formula  space group  case  method  remark  ε(0/1-) − Ev [eV]
Cs₂ZnH₄  Pnma  Zn self-interstitial  ML-HSE06  further charges may be stable  4.1
AcRhTeO6  P1  O vacancy  ML-HSE06  further charges may be stable  2.2
SrBiMnSbO6  Pc  interstitial Bi  ML-r²SCAN with HSE06 band edges  further charges may be stable  2.5
Li₄GeO₄  Cmcm  Fe incorporated on the Li sublattice  ML-HSE06  further charges may be stable  5.9
SrSnTeS₆  P312  Sb incorporated on the Te sublattice  ML-r²SCAN with HSE06 band edges  further charges may be stable  0.9
Ca₂SiO₄  I4/mmm  Ga incorporated on the O sublattice  ML-HSE06  further charges may be stable  3.7
GaAlO₃  R32  Ag incorporated on the Al sublattice  ML-r²SCAN with HSE06 band edges  further charges may be stable  3.0
CsRbGa₂O₄  Pbca  Sr incorporated on the Rb sublattice  ML-DD-RSH-CAM  further charges may be stable  6.8
Cu3TaTe4  P-43m  F on Te's site  ML-r²SCAN with HSE06 band edges  further charges may be stable  1.6
LiHgVO4  Cmcm  C on O's site  ML-r²SCAN with HSE06 band edges  further charges may be stable  2.4
Li3Ag3P2S8  P1  P vacancy  ML-HSE06  further charges may be stable  1.7
ZnP₄  P4₁2₁2  Si incorporated on the P sublattice  ML-HSE06  further charges may be stable  0.0
Hg₂Ge₂AsP₃  C2  Sb incorporated on the Ge sublattice  ML-HSE06  further charges may be stable  0.8
BaSe₃  P4̄2₁m  N incorporated on the Se sublattice  ML-HSE06  further charges may be stable  1.2
InSb  F4̄3m  Sb-on-In antisite defect  ML-r²SCAN+rVV10 with HSE06 band edges  further charges may be stable  0.8
Fr₂Pt₃S₄  Fmmm  S vacancy  ML-DD-RSH-CAM  further charges may be stable  2.4
Li₂Tl₂SeS₃  C2  N incorporated on the Se sublattice  ML-HSE06  further charges may be stable  1.1
GaTe  C2/m  Tb on Te's site  ML-r²SCAN+rVV10 with HSE06 band edges  further charges may be stable; 4f levels left out  0.6
BaHf(BO₃)₂  R3̄c  Ag incorporated on the B sublattice  ML-r²SCAN with HSE06 band edges  further charges may be stable  2.4
ScInO₃  R3̄  Au incorporated on the Sc sublattice  ML-DD-RSH-CAM  further charges may be stable  3.8
Sr₃ZrTi₂O₉  P3̄m1  Li incorporated on the Sr sublattice  ML-HSE06  further charges may be stable  0.4
TiS3  P21/m  N on S's site  ML-HSE06  further charges may be stable  0.5
K2Ca6Si4O15  P2/c  C on Si's site  ML-r²SCAN with HSE06 band edges  further charges may be stable  5.2
BaHf(PO4)2  C2/m  Co on O's site  ML-HSE06  further charges may be stable  4.5